Surrogate-model predictions

surrogate r²SCAN+rVV10 gives P63/mmc WSe2(0001) on R-3m LaCuO2(11-20) a work of separation of 0.4 J/m². surrogate r²SCAN+rVV10 predicts that a Pnma BaCu₂Se₂(001)/F-43m GaSb(110) junction has a work of separation of 0.7 J/m². surrogate r²SCAN+rVV10 gives P63/mmc Cr2AlC(0001) on Fm-3m Ni(111) a work of separation of 5.4 J/m². surrogate r²SCAN+rVV10 gives Pb(111) bonded to Y₂Si₂O₇(111) (thortveitite type) (remark: this method failed a lab check: a work of adhesion's change between two substrates) a work of separation of 0.5 J/m². surrogate r²SCAN+rVV10 predicts that a P6₃/mmc Na₃P(0001)/Immm CsO(010) junction has a work of separation of 0.5 J/m². surrogate r²SCAN+rVV10 predicts that an I-42d MgGeAs₂(110)/Fm-3m Li₂S(110) junction has a work of separation of 1 J/m². surrogate r²SCAN+rVV10 predicts that a Pm-3n Nb₃Sn(100)/F-43m CdS(100) junction (remark: this method failed a lab check: work of separation) has a work of separation of 2.1 J/m². surrogate r²SCAN+rVV10 predicts that Au(111) bonded to C-terminated Ti₃AlC(001) (antiperovskite type) (remark: this method has passed no lab check, and failed one on pairs that react) has a work of separation of 2.6 J/m². surrogate r²SCAN+rVV10 predicts that an Im-3m Ta(110)/P6/mmm HfB₂(10-11) junction has a work of separation of 4.5 J/m². surrogate r²SCAN+rVV10 predicts that P63/mmc Tm(0001) on P-3m1 BaMg2As2(0001) (remark: this method failed a lab check: work of separation) has a work of separation of 1.6 J/m². surrogate r²SCAN+rVV10 gives an I4/mmm MoSi₂(101)/Pm-3n V₃Si(110) junction a work of separation of 4.8 J/m². surrogate r²SCAN+rVV10 predicts that P63mc ZnS(0001)B on I41/a CaWO4(112) has a work of separation of 0.6 J/m². surrogate r²SCAN+rVV10 predicts that an I4/mcm Ta₂Si(211)/Fm-3m Ag(111) junction has a work of separation of 2.7 J/m². surrogate r²SCAN+rVV10 predicts that I4/mmm Pt2Si(101) on C2/c Bi2Se3O10(100) (remark: this method failed a lab check: work of separation) has a work of separation of 0.6 J/m². surrogate r²SCAN+rVV10 predicts that Fm-3m Au(111) on Pm-3m ThTe(110) has a work of separation of 2.2 J/m². surrogate r²SCAN+rVV10 gives Ni(001) on KBr(001) (rock salt structure) (remark: this method failed a lab check: a work of adhesion's change between two substrates) a work of separation of 0.5 J/m².